crystal, symmetry, theory, result
1L ZrS2 supported on Cu (100), -, ML-r²SCAN+rVV10, work of adhesion W_adh for rigid separation 1.27 J/m2
Mg4CdO5, P21/m, ML-HSE06, estimated bandgap energy 3.89 eV